Within ML-r²SCAN, LaZnPO(011) (space group Pc) (from the bulk band edges) is found to have an ionization energy of 3.76 eV.

Within ML-r2SCAN+U, the (110) face of lead-tin yellow type I (Pb<sub>2</sub>SnO<sub>4</sub>) (space group P4<sub>2</sub>/mbc) (from the bulk band edges) is found to have an ionization energy of 5.12 eV.

PbSO<sub>4</sub>(210) (space group Pnma) (from the bulk band edges) was studied in ML-HSE, where its ionization energy equals 8.62 eV.

Within ML-r²SCAN, SrPbGeO<sub>5</sub>(010) (space group P-1) (from the bulk band edges) is found to have an ionization energy of 7.08 eV.

YCoF<sub>6</sub>(10-1) (space group C2) (from the bulk band edges) was studied in ML-r2SCAN+U, where its ionization energy equals 9.68 eV.

monoclinic Sr2CdWO6(001) surface (from the bulk band edges) was studied in ML-r²SCAN, where its ionization energy equals 4.64 eV.

Ba<sub>2</sub>LaWO<sub>6</sub>(100) (space group C2/m) (from the bulk band edges) was studied in ML-r2SCAN+U, where its ionization energy equals 2.65 eV.

CsKHfO<sub>3</sub>(100) (space group Pnma) (from the bulk band edges) was studied in ML-HSE, where its ionization energy equals 4.23 eV.

Within ML-HSE, Ba<sub>2</sub>Sc<sub>2</sub>Te<sub>5</sub>(10-1) (space group C2/m) (from the bulk band edges) is found to have an ionization energy of 4.66 eV.

Within ML-r²SCAN, LiMnAs(112) (space group P4/nmm) (from the bulk band edges) is found to have an ionization energy of 4.10 eV.

The (001) surface of Ga2AlVO6 (space group C2/c) (from the bulk band edges) was studied in ML-r2SCAN+U, where its ionization energy equals 5.88 eV.

Within ML-HSE, AgMgPS<sub>4</sub>(11-3) (space group Pc) (from the bulk band edges) is found to have an ionization energy of 6.88 eV.

The (10-11) surface of Rb4Ta3TlCu2Te8S3 (space group R3) (from the bulk band edges) was studied in ML-r²SCAN, where its ionization energy equals 4.55 eV.

Within ML-HSE, Ag<sub>2</sub>ZnSiTe<sub>2</sub>S<sub>2</sub>(010) (space group Fmm2) (from the bulk band edges) is found to have an ionization energy of 5.51 eV.

Within ML-HSE, LuV<sub>2</sub>Se<sub>6</sub>(100) (space group P-1) (from the bulk band edges) is found to have an ionization energy of 6.21 eV.

TiSe<sub>3</sub>(10-1) (space group P2<sub>1</sub>/m) (from the bulk band edges) was studied in ML-r2SCAN+rVV10, where its ionization energy equals 4.93 eV.

Ga<sub>4</sub>CSN<sub>2</sub>(101) (space group I-42m) (from the bulk band edges) was studied in ML-HSE, where its ionization energy equals 6.28 eV.

Within ML-r2SCAN+rVV10, chalcopyrite CuBS<sub>2</sub>(110) (from the bulk band edges) is found to have an ionization energy of 5.34 eV.

Within ML-HSE, α-CoC<sub>2</sub>O<sub>4</sub>·2H<sub>2</sub>O(100) (from the bulk band edges) is found to have an ionization energy of 6.61 eV.

LiInSnSe<sub>4</sub>(100) (space group I-4) (from the bulk band edges) was studied in ML-r2SCAN+rVV10, where its ionization energy equals 6.71 eV.

Al<sub>2</sub>Fe<sub>5</sub>Si<sub>12</sub>Ge<sub>2</sub>(010) (space group P2<sub>1</sub>/c) (from the bulk band edges) was studied in ML-r²SCAN, where its ionization energy equals 4.82 eV.

Cd(OH)Cl(11-20) (space group R3m) (from the bulk band edges) was studied in ML-HSE, where its ionization energy equals 7.82 eV.

Within ML-HSE, Mg<sub>3</sub>TiO<sub>2</sub>(BO<sub>3</sub>)<sub>2</sub>(001) (space group P2<sub>1</sub>/m) (from the bulk band edges) is found to have an ionization energy of 7.94 eV.

Within ML-HSE, ZrSiSe<sub>4</sub>(110) (space group I-4) (from the bulk band edges) is found to have an ionization energy of 6.61 eV.